Estimates, from a fitted model

Each compound, then its ML-estimated atomic volume [Å³]
BaH12Br2O6 = 11.91
AgGeTaS = 17.43
CsLiTaOCl5 = 25.5
Zr0.99Nb0.01 = 23.3
Nd2GeB5 = 13.24
Sr3ErNb2O9 = 13.75
AsC3F3H2NS = 13.37
BiSeH2F6 = 13.72
YSr3 = 48.4
Cd2C = 16.28
Sm3NiGe2 = 23.1
K0.2Na0.8F = 13.81
Lu3Cu4Al4 = 17.27
FeH12N3Cl6 = 12.50
RbCu2BO3F2 = 13.70
Li2GeMoO6 = 10.78
NdAg4P2 = 18.72
Mo6Cl2O11 = 13.34
Rb3V2F7 (space group Cmce, No. 64) = 16.67
Cs5Sn6Se27S = 31.9
AuH10Ge4N2F2 (space group C2/c) = 12.01
O2Br (space group Pnma) = 16.97
NaPd3O = 14.29
Pr3EuAlGa5 = 24.0
Cd3Sn2O8 = 12.57
YB2ClO4 = 12.72
Tb3Cr3H2Ru3O19 = 12.00
Na6Ca2C4SO16 = 12.34
Nd2Te3WO12 (space group Pnma, No. 62) = 14.57
NdAlNi = 19.35
Sb5RhCe = 25.4
Al3CsO9Zn4 = 13.16